Formula	Functional	Remark	Result
a-Ti0.8Ga0.2O1.9/Si	ML-r2SCAN with hybrid band edges	a learned potential made the glass; this method failed a lab check	conduction-band edge of Ti0.8Ga0.2O1.9 above that of Si 0.19 eV
a-Ti0.9Pr0.1O1.95/Ge	ML-r2SCAN with hybrid band edges	a learned potential made the glass; this method failed a lab check; 4f levels left out	conduction-band edge of Ti0.9Pr0.1O1.95 above that of Ge 1.24 eV
a-Ge0.5Nb0.5O1.37N0.59/Si	ML-r2SCAN with hybrid band edges	a learned potential made the glass; this method failed a lab check	conduction-band edge of Ge0.5Nb0.5O1.37N0.59 above that of Si 0.21 eV
a-Nb0.8Zr0.2O2.4/InAs	ML-r2SCAN with hybrid band edges	a learned potential made the glass; this method failed a lab check	conduction-band edge of Nb0.8Zr0.2O2.4 above that of InAs 2.12 eV
a-Pr0.5P0.5O1.45N0.36/InGaAs2	ML-r2SCAN with hybrid band edges	a learned potential made the glass; this method failed a lab check; 4f levels left out	conduction-band edge of Pr0.5P0.5O1.45N0.36 above that of InGaAs2 3.57 eV
a-Al0.9Hf0.1O1.55/Ga2AsP	ML-r2SCAN with hybrid band edges	a learned potential made the glass; this method failed a lab check	conduction-band edge of Al0.9Hf0.1O1.55 above that of Ga2AsP 1.95 eV
a-Zr0.8Ba0.2O1.8/4H-SiC	ML-r2SCAN with hybrid band edges	a learned potential made the glass; this method failed a lab check	conduction-band edge of Zr0.8Ba0.2O1.8 above that of 4H-SiC 0.40 eV
a-Y0.9Al0.1O1.5/4H-SiC	ML-r2SCAN with hybrid band edges	a learned potential made the glass; this method failed a lab check	conduction-band edge of Y0.9Al0.1O1.5 above that of 4H-SiC 0.12 eV
a-SiSrO3/GaN	ML-r2SCAN with hybrid band edges	a learned potential made the glass; this method failed a lab check	conduction-band edge of SiSrO3 above that of GaN 2.57 eV
a-La0.9B0.1O1.5/GaSb	ML-r2SCAN with hybrid band edges	a learned potential made the glass; this method failed a lab check	conduction-band edge of La0.9B0.1O1.5 above that of GaSb 2.41 eV
a-Ti0.9Al0.1O1.95/4H-SiC	ML-r2SCAN with hybrid band edges	a learned potential made the glass; this method failed a lab check	conduction-band edge of Ti0.9Al0.1O1.95 above that of 4H-SiC -0.38 eV
a-Hf0.7Ba0.3O1.7/In2AsP	ML-r2SCAN with hybrid band edges	a learned potential made the glass; this method failed a lab check	conduction-band edge of Hf0.7Ba0.3O1.7 above that of In2AsP 3.02 eV
a-Al0.7Si0.3O1.65/SiGe	ML-r2SCAN with hybrid band edges	a learned potential made the glass; this method failed a lab check	conduction-band edge of Al0.7Si0.3O1.65 above that of SiGe 2.51 eV
a-DyNbO4/1L-MoTe2	ML-r2SCAN with hybrid band edges	a learned potential made the glass; this method failed a lab check; 4f levels left out	conduction-band edge of DyNbO4 above that of MoTe2 1.07 eV
amorphous Ga0.9Sb0.1O1.6 on 4H-SiC	ML-r2SCAN with hybrid band edges	a learned potential made the glass; this method failed a lab check	conduction-band edge of Ga0.9Sb0.1O1.6 above that of 4H-SiC -1.20 eV
a-Hf0.6Ga0.4O1.8/1L-MoTe2	ML-r2SCAN with hybrid band edges	a learned potential made the glass; this method failed a lab check	conduction-band edge of Hf0.6Ga0.4O1.8 above that of MoTe2 1.17 eV